Approximate values: calculated results with some random noise added.

Based on approximate HSE06 with spin–orbit coupling, the CBO (second layer − the first layer) for the GaSb/In₀.₀₆₂₅Al₀.₉₃₇₅P₀.₁₂₅Sb₀.₈₇₅ interface on a (001) GaSb substrate is estimated at 0.38 eV.
For the CBO (second layer − the first layer) for the AlₓGa₁₋ₓP (x = 0.25)/AlP interface on a (110) AlP substrate, the approximate HSE06 with spin–orbit coupling value is about -0.5 eV.
Note on the MgₓZn₁₋ₓO (x = 0.0625)/MgₓZn₁₋ₓO (x = 0.3125) interface on a (0001) GaN substrate: CBO (second layer − the first layer) with approximate HSE06 with spin–orbit coupling is 0.38 eV.
With approximate HSE06 with spin–orbit coupling, the CBO (second layer − the first layer) for Al0.3125Ga0.6875As/In0.0625Al0.9375As on Al0.25Ga0.75As(001) is -0.3 eV.
As for GaAs/Al0.625Ga0.375As0.5625P0.4375 on GaAs(001), the CBO (second layer − the first layer) with approximate HSE06 with spin–orbit coupling comes out at 0.1 eV.
In the case of the GaAs₁₋ₓPₓ (x = 0.5)/Al₀.₁₈₇₅Ga₀.₈₁₂₅As₀.₀₆₂₅P₀.₉₃₇₅ interface on a (001) GaP₀.₉₃₇₅Sb₀.₀₆₂₅ substrate, the CBO (second layer − the first layer) from approximate HSE06 with spin–orbit coupling is about -0.20 eV.
The approximate HSE06 with spin–orbit coupling data give the CBO (second layer − the first layer) for In0.75Ga0.25As/In0.375Ga0.625As on InP(001) as about -0.16 eV.
When the InₓAl₁₋ₓAs (x = 0.875)/AlAs₁₋ₓSbₓ (x = 0.8125) interface on a (001) GaSb substrate is treated with approximate HSE06 with spin–orbit coupling, the CBO (second layer − the first layer) is 1.15 eV.
Next is the HgₓMg₁₋ₓTe (x = 0.6875)/CdTe interface on a (001) CdTe substrate, where approximate HSE06 with spin–orbit coupling puts the CBO (second layer − the first layer) at 0.52 eV.
For MgTe/CdSe0.5Te0.5 on CdTe(001), the CBO (second layer − the first layer) at the approximate HSE06 with spin–orbit coupling level of theory is -1.41 eV.
According to approximate HSE06 with spin–orbit coupling, the CBO (second layer − the first layer) for In0.25Ga0.75As0.375P0.625/Al0.125Ga0.875As on GaAs(001) equals about -0.21 eV.
According to approximate HSE06 with spin–orbit coupling, the CBO (second layer − the first layer) for Mg0.0625Zn0.9375O/Mg0.3125Zn0.6875O on GaN(0001) equals about 0.5 eV.
Method: approximate HSE06 with spin–orbit coupling; property: CBO (second layer − the first layer); structure: the InAs/In₀.₆₈₇₅Al₀.₃₁₂₅As₀.₆₈₇₅Sb₀.₃₁₂₅ interface on a (001) GaSb substrate; value: about 0.21 eV.
Approximate HSE06 with spin–orbit coupling CBO (second layer − the first layer) for the InₓAl₁₋ₓAs (x = 0.6875)/Al₀.₅₆₂₅Ga₀.₄₃₇₅As₀.₄₃₇₅Sb₀.₅₆₂₅ interface on a (001) InP substrate: about 1.0 eV.
The approximate HSE06 with spin–orbit coupling CBO (second layer − the first layer) for the InₓAl₁₋ₓP (x = 0.8125)/InP interface on a (001) In₀.₈₁₂₅Al₀.₁₈₇₅P substrate is -0.3 eV.
